monoclinic GaNb3N6 (space group Cm) / ML-DFT (r2SCAN) / estimated lowest direct bandgap 1.41 eV
Sr3Ga3N5 (space group C2/c) / ML-DFT (r2SCAN) / estimated lowest direct bandgap 2.07 eV
KP4N7 (space group Pnma) / ML-DFT (r2SCAN) / estimated lowest direct bandgap 4.52 eV
triclinic B2TeSe2 (space group P1) / ML-r2SCAN+rVV10 / estimated lowest direct bandgap 1.86 eV
trigonal Cd2FeTaO6 (space group P-31c) / ML-HSEsol / estimated lowest direct bandgap 3.66 eV
orthorhombic NO3I (space group P212121) / ML-hybrid DFT (HSE06) / estimated lowest direct bandgap 3.42 eV
MgSiHgMoN2O4 (space group P21/c) / ML-hybrid DFT (HSE06) / estimated lowest direct bandgap 3.45 eV
tetragonal La2Be2S5 (space group P42/m) / ML-r2SCAN+rVV10 / estimated lowest direct bandgap 2.12 eV
RbPbBiCl6 (space group P-31c) / ML-hybrid DFT (HSE06) / estimated lowest direct bandgap 4.68 eV
MgV7P13H6O50 (space group P1) / ML-r2SCAN+U / estimated lowest direct bandgap 0.89 eV
orthorhombic LuFe3W4O16 (space group Cmmm) / ML-r2SCAN+U+rVV10 / estimated lowest direct bandgap 1.21 eV
Na7BiPbSO5 (space group P31m) / ML-hybrid DFT (HSE06) / estimated lowest direct bandgap 2.62 eV